Surrogate-model predictions for materials that may not exist (not simulated directly):

compound, space group, method, modulus of rigidity [GPa]
Fe₄B₆O₁₂Te, I-43m, ML-r2SCAN+U, 79
ScAlTeS₆, P-31c, ML-DFT (r2SCAN), 21